# A fitted model's guesses for known or invented materials

Crystal; Method; Remark; Effective work function (EWF) [eV]
InRh/a-ZrO₂ stack; ML-DFT (r2SCAN); "a learned potential made the glass; this method failed a lab check"; 4.15
largely disordered Hf₃Ru/a-ZrO₂ stack; ML-DFT (r2SCAN); "a learned potential made the glass; this method failed a lab check"; 3.61
Mo3Ir on amorphous HfSiO4; ML-DFT (r2SCAN); "a learned potential made the glass; this method failed a lab check"; 4.27
crystalline NbTaC₂/a-HfO₂ stack; ML-DFT (r2SCAN); "a learned potential made the glass; this method failed a lab check"; 4.00
Ir3Zr on amorphous ZrO2 with 4.5 O/nm² between them; ML-DFT (r2SCAN); "a learned potential made the glass; this method failed a lab check"; 4.61
crystalline Be on amorphous HfSiO4 with 2 O/nm² between them; ML-DFT (r2SCAN); "a learned potential made the glass; this method failed a lab check"; 4.13
Ga₃Y/a-SiO₂ stack; ML-DFT (r2SCAN); "a learned potential made the glass; this method failed a lab check"; 3.74
crystalline Sc/a-ZrO₂ stack; ML-DFT (r2SCAN); "a learned potential made the glass; this method failed a lab check"; 3.49
crystalline Ir3HfC4 on amorphous ZrO2; ML-DFT (r2SCAN); "a learned potential made the glass; this method failed a lab check"; 4.28
NbPb on amorphous HfSiO4; ML-DFT (r2SCAN); "a learned potential made the glass; this method failed a lab check"; 4.42
Fe₃Sn/a-SiO₂ stack; ML-DFT (r2SCAN); "a learned potential made the glass; this method failed a lab check"; 4.44
Os3Al on amorphous Al2O3; ML-DFT (r2SCAN); "a learned potential made the glass; this method failed a lab check"; 4.23
RhNb on amorphous ZrO2; ML-DFT (r2SCAN); "a learned potential made the glass; this method failed a lab check"; 4.08
Ta₃Pt/a-HfSiO₄ stack; ML-DFT (r2SCAN); "a learned potential made the glass; this method failed a lab check"; 4.20
MgV/a-Al₂O₃ stack; ML-DFT (r2SCAN); "a learned potential made the glass; this method failed a lab check"; 3.41
InTi on amorphous HfO2 with 4.5 O/nm² between them; ML-DFT (r2SCAN); "a learned potential made the glass; this method failed a lab check"; 3.89